{"formula": "cubic SrF2(110)/cubic AlP(111)B heterojunction, lattice match 2", "xc": "ML-r²SCAN+rVV10 with HSE06 band edges", "valence-band offset (film minus the substrate) [eV]": -5.12}
{"formula": "orthorhombic FeSe2(101)/X1-La2SiO5(100) heterojunction", "xc": "ML-r²SCAN+rVV10 with HSE06 band edges", "valence-band offset (film minus the substrate) [eV]": 1.33}